Properties predicted by machine learning for materials that may not exist:

Calculations on ZrCa2Se4 (Cm) with ML-r²SCAN yield a longitudinal acoustic velocity of 4.3 km/s.

Calculations on GaPtEr (P-62m) with ML-r²SCAN yield a longitudinal acoustic velocity of 3.8 km/s.